- Hf3CuZn3 (space group Imm2): ML-r²SCAN ΔHf -0.20 eV/atom
- Ge3N4 (space group Fddd), (101)-oriented surface: ML-r²SCAN surface formation energy 1.35 J m-2